{"formula": "AgYO2", "sg": "R-3m", "xc": "ML-HSE06", "static dielectric constant κ": 10}
{"formula": "LaFeB(101) surface", "sg": "P4/nmm", "xc": "ML-r²SCAN", "surface energy σ [J/m2]": 1.2}
{"formula": "ScMnCoB2", "sg": "I-4m2", "xc": "ML-PBEsol", "room-temperature resistivity [uOhm cm]": 21}
{"formula": "Zr5GeSb2(100) surface", "sg": "I4/mcm", "xc": "an ML model of the study of adsorption in HSE06 (starting from r2SCAN's structures)", "ΔE_H* (HSE06) [eV]": -1.3}